Estimates from a network trained on simulations (not first-principles results).

Q: What does ML-r2SCAN+U give for ZnTi3O7 in R-3 (at 300 K)?
A: The κ-weighted median phonon relaxation time is 8 ps.

Q: What does ML-r2SCAN+U give for SrMoP2O8 in P-1 (300 K)?
A: The κ-weighted median phonon relaxation time is 2.7 ps.

Q: What does ML-r2SCAN meta-GGA give for LiP4N7 in Pnma (at 300 K)?
A: The κ-weighted median phonon relaxation time is 22 ps.

Task: estimate the ML-r2SCAN meta-GGA result for calcium nitride chloride in R-3m (300 K).
Answer: κ-weighted median phonon relaxation time 4 ps

Task: estimate the ML-r2SCAN+rVV10 result for SbI5Cl6 in P-1 (300 K).
Answer: κ-weighted median phonon relaxation time 5 ps

Task: estimate the ML-r2SCAN+U result for IrAsW2O6 in R3 (300 K).
Answer: κ-weighted median phonon relaxation time 21 ps

Q: What does ML-r2SCAN+U give for AlCo3La4O12 in P-1 (300 K)?
A: The κ-weighted median phonon relaxation time is 8 ps.

Task: estimate the ML-r2SCAN+U result for MnVC2O6 in R-3 (300 K).
Answer: κ-weighted median phonon relaxation time 6 ps